Surrogate-model predictions for known or invented materials

compound & symmetry & system & functional & remark & result \\
\hline
Mg2Te3O8 & C2/c & (110) surface, from the bulk band edges & ML-HSE06 hybrid DFT & - & E_vac − E_VBM 7.04 eV \\
amorphous As14Se64S22 & - & - & ML-r2SCAN+rVV10 & a learned potential made the glass & mass density ρm 3.79 g/cm³ \\
CaMo₂O₄ & Cm & - & ML-r2SCAN+U & - & formation energy from the elements -2.30 eV atom⁻¹ \\
TaCr₂ in contact with InGaP₂(110) & - & - & ML-r2SCAN meta-GGA & - & specific interface energy γi 0.72 J/m² \\